Surrogate-model predictions

We ran estimated DFT (r2SCAN) on vanadium migration by the interstitial mechanism in SiO2 (P3221) (α-quartz, charge +1) and found that its migration barrier is 0.78 eV.

We ran estimated DFT (r2SCAN) on carbon interstitial migration in monoclinic zirconium oxide (net charge 0) and found that its migration barrier is 2.02 eV.

When tungsten interstitial migration in tetragonal stannous oxide (doubly positive) is calculated with surrogate hybrid DFT (HSE06), the migration barrier is 1.19 eV.

When nickel interstitial migration in zircon-type ZrSiO₄ (singly positive) is calculated with ML-predicted DFT (r2SCAN), the migration barrier is 0.41 eV.

When Ar migration by the interstitial mechanism in InGaZnO4 (P2/m) (ordered crystalline, charge 0) is calculated with ML-hybrid DFT (HSE06), the migration barrier is 0.96 eV.

When migration of the Cu_Al–V_Al pair in corundum aluminium oxide (net charge -4) is calculated with ML-estimated DFT (r2SCAN), the migration barrier is 2.32 eV.

When germanium interstitial migration in zinc-blende boron nitride (net charge 0) is calculated with ML-estimated DFT (r2SCAN), the migration barrier is 1.52 eV.

When phosphorus interstitial migration in monoclinic hafnium dioxide (singly positive) is calculated with estimated hybrid DFT (HSE06), the migration barrier is 2.38 eV.

We ran ML-estimated hybrid DFT (HSE06) on antimony interstitial migration in bulk 2H-tungsten disulphide (singly positive) and found that its migration barrier is 0.92 eV.

We ran ML-predicted DFT (r2SCAN) on W migration by the vacancy mechanism in CoSi2 (Fm-3m) (fluorite-type, on Si's site, paired with a vacancy of Si) and found that its migration barrier is 2.25 eV.

When Ga migration by the interstitial mechanism in HfZrO4 (Pc) (ordered ferroelectric, charge -1) is calculated with ML-hybrid DFT (HSE06), the migration barrier is 1.26 eV.

When phosphorus interstitial migration in β-gallia (singly negative) is calculated with estimated hybrid DFT (HSE06), the migration barrier is 0.88 eV.

When migration of the Bi_Si–V_Si pair in 4H-silicon carbide (triply positive) is calculated with ML-estimated hybrid DFT (HSE06), the migration barrier is 6.66 eV.

When zirconium interstitial migration in zinc-blende cadmium telluride (doubly positive) is calculated with ML-estimated DFT (r2SCAN), the migration barrier is 1.14 eV.

We ran surrogate hybrid DFT (HSE06) on boron interstitial migration in wurtzite aluminum nitride (singly positive) and found that its migration barrier is 1.2 eV.

We ran surrogate hybrid DFT (HSE06) on Sb migration by the interstitial mechanism in AlAs (F-43m) (zinc-blende, charge +3) and found that its migration barrier is 1.66 eV.